Surrogate-model predictions

[ML-r2SCAN] SiC (space group P63mc), interstitial molybdenum diffusion, 4H, charge +4: migration barrier = 2.61 eV